Predictions of a model fitted to DFT for materials that may not exist (not simulated directly)

With ML-r2SCAN+rVV10 with HSE06 band edges, we obtain for cubic PbSe(100)/cubic HfO2(110) a ΔE_v (PbSe relative to HfO2) of 2.7 eV.

With ML-r²SCAN, we obtain for a neutral Co vacancy in CoSc2S4 (space group Fd-3m) (Co-rich) a defect formation enthalpy ΔH_f of 2.4 eV.

With ML-r2SCAN+rVV10, we obtain for ScIn2H6Br3 (space group P-3m1) (at 300 K) a phonon thermal conductivity of the isotopically pure crystal of 2.0 W/(m·K).

Calculations on Ta–Zr–Hf–O glass (16.51 at.% Ta, 13.15 at.% Zr, 0.92 at.% Hf and 69.42 at.% O) with ML-r²SCAN (remark: a learned potential made the glass) yield a low-frequency dielectric constant of 21.